Surrogate-model predictions

Compound	Symmetry	Case	Method	Remark	+2/+1 thermodynamic level below the CBM [eV]
α-quartz SiO2	P3221	As_Si substitution next to a Ga atom occupying an O site	ML-estimated HSE06	shallow levels aren't counted	5.58